Rough figures, taken from calculations and perturbed at random

When a vacancy–vacancy defect pair (V(Ga)–V(P)) in zinc-blende GaP is calculated with approximate DFT-HSE06 (remark: the host may rearrange around v_Ga–v_P(-4)), the (3-/4-) charge transition level below the CBM is 0.62 eV.
We ran approximate DFT-HSE06 on a fluorine–magnesium defect pair (F(O)–Mg(Si)) in α-quartz SiO2 (remark: the host may rearrange around F_O–Mg_Si(+2); the host may rearrange around F_O–Mg_Si(+1)) and found that its (2+/1+) charge transition level below the CBM is 7.06 eV.